formula, symmetry, case, functional, result
TlAl4P5 (120) surface, I-4, -, ML-r2SCAN, ionization energy 5.74 eV
SrMgPt2Ge, I-4m2, -, ML-r2SCAN, formation energy -0.84 eV per atom
Cs2Mn3Te4, I213, at 300 K, ML-r²SCAN+rVV10, isotopically pure lattice thermal conductivity 0.69 W/(m K)
Ca2NiN2, C2/m, -, ML-r2SCAN, predicted band gap 0.41 eV